# Approximate values from a learned model for known or invented materials (not first-principles results)

Q: What does ML-r²SCAN+rVV10 give for a Pm-3n Nb<sub>3</sub>Pt(100)/Im-3m Li(111) junction (remark: this method failed a lab check)?
A: The work of separation is 2.5 J m⁻².

Q: What does ML-r²SCAN+rVV10 give for Fd-3m LaRh2(111) on R-3m NaInSe2(10-11) (remark: this method failed a lab check)?
A: The work of separation is 1.9 J m⁻².

Task: estimate the ML-r²SCAN+rVV10 result for an I4<sub>1</sub>/amd HfSiO<sub>4</sub>(101)/P6<sub>3</sub>/mmc Ti<sub>2</sub>AlN(0001) junction (remark: this method failed a lab check).
Answer: work of separation 2.3 J m⁻²

Q: What does ML-r²SCAN+rVV10 give for P6/mmm YbSi2(11-20) on P6/mmm LaCu2(0001) (remark: this method failed a lab check)?
A: The work of separation is 2.4 J m⁻².

Q: What does ML-r²SCAN+rVV10 give for a P6<sub>3</sub>/mmc VP(10-10)/Pnma LaAsTe(100) junction (remark: this method failed a lab check)?
A: The work of separation is 0.8 J m⁻².

Q: What does ML-r²SCAN+rVV10 give for a F-43m SiGe(110)/Pmc2<sub>1</sub> AlInN<sub>2</sub>(110) [wurtzite (10-10)] junction (remark: this method failed a lab check)?
A: The work of separation is 2.3 J m⁻².

Q: What does ML-r²SCAN+rVV10 give for a P2<sub>1</sub>/m Ta<sub>2</sub>Se<sub>3</sub>(10-1)/I4/mmm ZrAl<sub>3</sub>(001) junction (remark: this method failed a lab check)?
A: The work of separation is 1.1 J m⁻².

Q: What does ML-r²SCAN+rVV10 give for a P2<sub>1</sub>2<sub>1</sub>2<sub>1</sub> Rb<sub>2</sub>S<sub>5</sub>(001)/C2/m As<sub>2</sub>Te<sub>3</sub>(201) junction (remark: this method failed a lab check)?
A: The work of separation is 0.2 J m⁻².

Task: estimate the ML-r²SCAN+rVV10 result for an I-42d CuAlS<sub>2</sub>(110)/R-3 Ba<sub>2</sub>BiSbO<sub>6</sub>(10-14) junction (remark: this method failed a lab check).
Answer: work of separation 1.1 J m⁻²

Q: What does ML-r²SCAN+rVV10 give for Im-3m Na(100) on R-3m Sb2Te2Se(0001) (remark: this method failed a lab check)?
A: The work of separation is 0.7 J m⁻².

Task: estimate the ML-r²SCAN+rVV10 result for a F-43m LiAlSi(100)/Pm-3m KMnF<sub>3</sub>(100) junction (remark: this method failed a lab check).
Answer: work of separation 1.2 J m⁻²

Task: estimate the ML-r²SCAN+rVV10 result for Pm-3m NdZn(111) on P4/mmm MnIr(110) (remark: this method failed a lab check).
Answer: work of separation 3.5 J m⁻²

Task: estimate the ML-r²SCAN+rVV10 result for a cubic Ca(111)/cubic Cs2PtCl6(111) stack (remark: this method failed a lab check).
Answer: work of separation 2.2 J m⁻²

Q: What does ML-r²SCAN+rVV10 give for P-3m1 MgCl2(0001) on R-3c NaNO3(0001) (remark: this method failed a lab check)?
A: The work of separation is 0.2 J m⁻².

Q: What does ML-r²SCAN+rVV10 give for a P4/mcc NbTe<sub>4</sub>(100)/P6<sub>3</sub>/mmc MoS<sub>2</sub>(0001) junction, coincidence cell 2 (remark: this method failed a lab check)?
A: The work of separation is 0.2 J m⁻².

Task: estimate the ML-r²SCAN+rVV10 result for a Fdd2 Sr<sub>3</sub>P<sub>4</sub>(110)/P-3m1 Mg<sub>3</sub>Nb<sub>6</sub>O<sub>11</sub>(11-20) junction (remark: this method failed a lab check).
Answer: work of separation 1.5 J m⁻²

Q: What does ML-r²SCAN+rVV10 give for R-3m KDyS2(10-14) on F-43m GaAs(110) (remark: this method failed a lab check)?
A: The work of separation is 0.5 J m⁻².

Q: What does ML-r²SCAN+rVV10 give for a Fd-3m YPt<sub>2</sub>(100)/I4mm BaSrTi<sub>2</sub>O<sub>6</sub>(100) [perovskite (110)] junction (remark: this method failed a lab check)?
A: The work of separation is 2.0 J m⁻².

Task: estimate the ML-r²SCAN+rVV10 result for a R-3m CuGaO<sub>2</sub>(11-20)/P6<sub>3</sub>/mcm Sc<sub>5</sub>Ge<sub>3</sub>(10-10) junction (remark: this method failed a lab check).
Answer: work of separation 3.1 J m⁻²

Task: estimate the ML-r²SCAN+rVV10 result for an I4/mmm ZrH<sub>2</sub>(101)/P6<sub>3</sub>/mmc Ti<sub>2</sub>AlN(0001) junction (remark: this method failed a lab check).
Answer: work of separation 3.5 J m⁻²

Q: What does ML-r²SCAN+rVV10 give for an I4/m Zr<sub>5</sub>Te<sub>4</sub>(100)/Fddd Ag<sub>2</sub>SO<sub>4</sub>(001) junction (remark: this method failed a lab check)?
A: The work of separation is 1.0 J m⁻².

Task: estimate the ML-r²SCAN+rVV10 result for a Pnma ZrPtGe(001)/P6<sub>3</sub>/mmc MoSe<sub>2</sub>(0001) junction (remark: this method failed a lab check).
Answer: work of separation 0.8 J m⁻²

Q: What does ML-r²SCAN+rVV10 give for an I4<sub>1</sub>/amd TbAsO<sub>4</sub>(110)/R-3m Sr<sub>2</sub>NBr(10-11) junction (remark: this method failed a lab check)?
A: The work of separation is 0.7 J m⁻².

Task: estimate the ML-r²SCAN+rVV10 result for a Fm-3m SrF<sub>2</sub>(111)/Pm-3m Sr<sub>3</sub>BiN(110) junction (remark: this method failed a lab check).
Answer: work of separation 0.4 J m⁻²